{"compound": "YB3O6 (yttrium metaborate)", "space_group": "No. 14", "method": "ML-r²SCAN", "electron effective mass along [001] [m_e]": 3.5}
{"compound": "Co2TaMn", "space_group": "No. 123", "method": "ML-r²SCAN", "negative ratio of transverse to axial strain": 0.278}